Surrogate-model predictions

Within ML-predicted HSE06, P on Cu's site next to interstitial Co in cuprite Cu2O is found to have a binding energy (positive if they attract) (P_Cu(0) + Co_i(+1) → P_Cu–Co_i(+1)) of 0.77 eV.
Within surrogate HSE06, In on Cd's site next to Ti on Cd's site in zinc-blende CdTe is found to have a neutral-state association energy of 0.11 eV.
The Ge_Hf-Si_Hf pair in Hf0.5Zr0.5O2 in hafnia's polar orthorhombic form, with Hf and Zr in alternate (001) planes was studied in surrogate HSE06, where its energy released by the reaction Ge_Hf(+1) + Si_Hf(+1) → Ge_Hf–Si_Hf(+2) equals 0.41 eV.
Ag on Zn's site next to interstitial Na in zinc-blende ZnS (F-43m) was studied in ML-predicted HSE06, where its binding energy (positive if they attract) (Fermi level at the conduction band's bottom) equals 0.64 eV.
Within ML-HSE06, sodium substituting for silicon next to a lithium interstitial in low quartz (SiO2) is found to have a charge-neutral pair binding energy of 7.71 eV.
Within ML-predicted HSE06, a complex of Ge in place of one Ga atom and Hf replacing a Ga atom in wurtzite GaN is found to have a neutral binding energy of -0.43 eV.
Ti on Al's site next to interstitial Co in wurtzite AlN was studied in ML-estimated HSE06, where its binding energy associated with Ti_Al(-1) + Co_i(0) → Ti_Al–Co_i(-1) equals 1.02 eV.
Within surrogate HSE06, the Ga-on-O substitution with one Zr atom in place of a host Y atom as its nearest neighbour in cubic Y2O3 (Ia-3) is found to have a binding energy of the complex formed via Ga_O(-1) + Zr_Y(-1) → Ga_O–Zr_Y(-2) of 0.86 eV.
The Be_C-O_i complex in 4H-SiC was studied in ML-predicted HSE06, where its binding energy (positive if they attract) (Be_C(-1) + O_i(0) → Be_C–O_i(-1)) equals 1.68 eV.
A nearest-neighbor pair of a K_i interstitial and carbon replacing an oxygen atom in polar orthorhombic HfO2 (Pca21) was studied in ML-estimated HSE06, where its stabilization energy of the pair in C_O(0) + K_i(+1) → C_O–K_i(+1) equals 0.52 eV.
Within ML-HSE06, a single Lu atom replacing Ga next to Li at a site normally held by Zn in crystalline InGaZnO4, with Ga and Zn ordered in rows is found to have a binding energy, neutral complex from neutral partners of 0.16 eV.
S on Se's site next to a vacancy of Se in zinc-blende ZnSe was studied in ML-estimated HSE06, where its binding energy of the neutral pair equals 0.15 eV.
Within estimated HSE06, Sc on Zr's site next to interstitial N in monoclinic ZrO2 is found to have an energy lowering upon pairing, Sc_Zr(-1) + N_i(+3) → Sc_Zr–N_i(+2) of 1.25 eV.
Within estimated HSE06, a complex of a Si atom occupying a Ce site and substitutional Y on the Ce sublattice in cubic CeO2 is found to have a neutral complex dissociation energy of 0.59 eV.
Within ML-predicted HSE06, a nearest-neighbor pair of a Cu atom at an interstitial site and a Si_Al substitution in alpha-Al2O3 is found to have a binding energy at E_F = the valence band's top of -1.03 eV.
Within ML-predicted HSE06, Ge at an In site paired with Na at a Ga site in CuAu-I ordered InGaAs2 (P-4m2) (an ordered alloy) is found to have a binding energy of the neutral pair of 1.12 eV.
The Al_Hf-H_i pair in HfSiO4 (I41/amd) was studied in ML-estimated HSE06, where its binding energy (positive if they attract) (Fermi level at mid-gap) equals 1.03 eV.
Within estimated HSE06, Al on W's site next to Re on W's site in 2H-WS2 is found to have a binding energy at E_F = mid-gap of 1.13 eV.
Within estimated HSE06, the Cl-on-O substitution and interstitial Cu on neighbouring sites in zincite (ZnO) is found to have a binding energy in the neutral charge state of -0.44 eV.
Within estimated HSE06, the first-neighbour pair formed by Mo on the Ga sublattice and one As atom in place of a host Ga atom in zinc-blende GaAs (F-43m) is found to have a fixed-charge binding energy (q = 0) of 0.34 eV.
Within surrogate HSE06, Ni at an interstitial site and S on the N sublattice on neighbouring sites in BN (F-43m) is found to have a binding energy when E_F lies at the valence band's top of -1.95 eV.
Within ML-predicted HSE06, a complex of the Co_i defect and Au occupying one Si site at nearest-neighbour separation in silicon is found to have a binding energy of the complex formed via Au_Si(-1) + Co_i(+1) → Au_Si–Co_i(0) of 1.04 eV.
Within estimated HSE06, a complex of an O atom occupying a S site and an extra, interstitial O atom in 2H-MoS2 (P63/mmc) is found to have a binding energy in the neutral charge state of 0.44 eV.
Within estimated HSE06, the N-on-F substitution and an interstitial Be atom on neighbouring sites in fluorite CaF2 is found to have a binding energy associated with N_F(0) + Be_i(+2) → N_F–Be_i(+2) of 0.97 eV.